A machine-learned model estimated all of the following values to approximate the stated functional; they are not calculations or measurements. Some random noise has been added.

Here the work of adhesion (energy per area to part the interface into relaxed surfaces, leaving the impurity where the energy is lower) for Ag(111)/TiN(110) with C at a dose of 7.9e14 cm^-2 between film and substrate (remark: this method has passed no lab check, and failed one on pairs that react) is given by estimated r²SCAN+rVV10 as about 1.8 J m⁻².
Within the estimated r2SCAN approximation, the impurity-modified work of separation for CoAl(110) on MoB2(01-12) with 1/3 ML of Cr trapped beneath the film (remark: not checked against measurements) takes the value 3.8 J m⁻².
The value we adopt for the estimated r²SCAN+rVV10 work of separation of Sb(0001) in contact with B-terminated ZrB2(0001) across an interface containing Cr at 13.5 atoms per nm² (remark: this method has passed no lab check, and failed one on pairs that react) is 3.04 J m⁻².
Going by estimated r²SCAN+rVV10, the relaxed separation work for Sn(100) in contact with ZrN(001) across an interface containing B at an areal density of 3.8 nm^-2 (remark: this method has passed no lab check, and failed one on pairs that react) should be about 1.7 J m⁻².
We consider a film of Cu(111) on V2O5(001) with Al at an areal density of 9.8 nm^-2 at the interface (remark: not checked against measurements), for which the estimated r2SCAN relaxed work of separation is 1.89 J m⁻².
Within the estimated r2SCAN approximation, the interfacial work of separation (both surfaces relaxed, impurity retained by the one that binds it more strongly) for Rh(111)/baddeleyite-structured ZrO2(-111) with 11.3 H atoms per square nanometre between film and substrate (remark: not checked against measurements) takes the value 0.4 J m⁻².
